# Neural-network predictions for possibly hypothetical materials (not simulated directly)

Crystal, Symmetry, Method, Shear elastic modulus [GPa]
monoclinic V(PO3)2·2H2O, P21/c, ML-r²SCAN+rVV10, 29.8
orthorhombic Ir12ReCuSc2, Fmm2, ML-r2SCAN, 153
rhombohedral PtSe, R-3m, ML-r2SCAN, 23.1
orthorhombic Cu2Zn2KF9, Aem2, ML-r²SCAN+rVV10, 28.2
triclinic Sn3Ti16GeO40, P1, ML-r2SCAN, 90
monoclinic Be2GeGa2O7, C2/m, ML-r²SCAN+rVV10, 100
orthorhombic Al2Mg6Ba, Cmmm, ML-r2SCAN, 24.4
Sr3Sc2O8, R-3m, ML-r²SCAN+rVV10, 37.3